Compound	Space group	Theory	Imaginary part of the interband dielectric function at 0.5 eV
Y<sub>2</sub>IrPd<sub>3</sub>Si<sub>4</sub>	P-4m2	ML-DFT (r2SCAN)	46